Ba4NbAl5As4O20 (R32), at 300 K by ML-r²SCAN -> lattice thermal conductivity κ_pure of isotopically pure material 1.98 W m-1 K-1
Be3SeS2 (Cmc2_1), P_S center by an ML model of the study of a defect (r²SCAN, against HSE06's band edges, with one trapped carrier's self-interaction removed) (remark: further charges may be stable) -> E_form (mid-gap Fermi level, growth conditions favoring the defect) 0.31 eV
NaCl-type lutetium(III) nitride, O_N center by an ML model of the study of a defect (r²SCAN, against HSE06's band edges) (remark: further charges may be stable) -> E_form (mid-gap Fermi level, growth conditions favoring the defect) -1.16 eV
crystalline VTa gate on Al2O3 by ML-r²SCAN (remark: a learned potential made the glass) -> unrelaxed interfacial separation energy per unit area 3.57 J/m^2
Ba2Li2CaTe4 (P2/m) by ML-r²SCAN+rVV10 -> r2SCAN-BTE orientationally averaged lattice thermal conductivity at 300 K in the isotopically pure limit 2.53 W m-1 K-1
Ba3MgP (barium magnesium phosphide) (P4/nmm) by ML-GGA-PBEsol -> ρ(300 K) 109 μΩ·cm
Ta3Ga gate on ZrO2 by ML-r²SCAN (remark: a learned potential made the glass) -> unrelaxed interfacial separation energy per unit area 2.42 J/m^2
MgZnBeS3 (magnesium zinc beryllium sulfide) (P2_1/c) by ML-HSE -> predicted energy band gap 4.27 eV
Zn0.6Ho0.4O1.2 deposited on 4H-SiC by ML-r²SCAN with hybrid band edges (remark: a learned potential made the glass; this method failed a lab check; 4f levels left out) -> conduction band offset (barrier for electrons) -1.12 eV
non-crystalline HfO2-ZrO2-TiO2 (molar ratio 46:44:10) by ML-r²SCAN+rVV10 (remark: a learned potential made the glass) -> density (d) 7.22 g/cm^3
junction between InGaP (In content 25%) and Zn0.8125Cd0.1875S0.5625Te0.4375 on a (001) GaAs substrate by ML-HSE06 with spin–orbit coupling (remark: this method failed a lab check) -> conduction band offset (Zn0.8125Cd0.1875S0.5625Te0.4375 relative to In0.25Ga0.75P) -0.02 eV
yttrium digermanate (P2_1/c), one germanium and one yttrium atom with their lattice sites swapped, charge: 0 by ML-r²SCAN -> energy required to interchange two atoms on nearby lattice sites 3.30 eV
Tl5Hg2F4Cl5 (I4/mcm) by ML-r²SCAN+rVV10 -> effective mass of electrons 0.68 m0
cubic LaH2(111)/tetragonal AgGaS2(101) by ML-r²SCAN+rVV10 (remark: this method failed a lab check) -> ideal work of separation (W_sep) 1.50 J/m^2
Rb4HgGa12Sb6P4 (I-43m), (100) facet by ML-r²SCAN -> surface energy γ 0.65 J/m^2
ZnMnF5 (zinc manganese fluoride) (P-1), at 300 K by ML-r²SCAN+U -> lattice thermal conductivity κ_pure of isotopically pure material 2.55 W m-1 K-1